| formula | functional | contact potential difference Φ(film) − Φ(substrate) [eV] |
|---|---|---|
| TiC(100)/LiGa(100) | ML-r²SCAN+rVV10 | 0.9 |
| Fm-3m Ac(100) on Fm-3m Cu(111) | ML-r²SCAN+rVV10 | -2.2 |
| TiGe2(010)/NbPd3(001) | ML-r²SCAN+rVV10 | -0.1 |
| CrO2(100)/Cu(110), fit 3 | ML-r²SCAN+rVV10 | 2.0 |
| LaRh(010)/Ni2Ge(100) | ML-r²SCAN+rVV10 | -1.9 |
| ScGa3(110) (Pm-3m)/Pt2Ge(10-10), fit 4 | ML-r²SCAN+rVV10 | -1.3 |
| Ag(100)/hexagonal La(0001) | ML-r²SCAN+rVV10 | 0.9 |
| Ga(100)/CuZrAs(100) (P4/nmm) | ML-r²SCAN+rVV10 | 0.2 |